Ba2ZrIrO6 (Fm-3m); ML-r2SCAN; bulk modulus B 180 GPa
V₄PdC₃ (R3̄m, #166); ML-r2SCAN; bulk modulus B 250 GPa
Ba6ZrGeO10 (P21); ML-r2SCAN+U; bulk modulus B 74 GPa
YPt₆Cu (P4/mmm, #123); ML-r2SCAN; bulk modulus B 211 GPa
YMg₃Au₂ (Pmc2₁, #26); ML-r2SCAN; bulk modulus B 71 GPa
Li₃Ce₂ZrSe₆ (C2/m, #12); ML-r2SCAN; bulk modulus B 45.3 GPa
Cu11V6O26 (P-1); ML-r2SCAN; bulk modulus B 81 GPa
NbNiGe (Pnma, #62); ML-PBEsol; bulk modulus B 208 GPa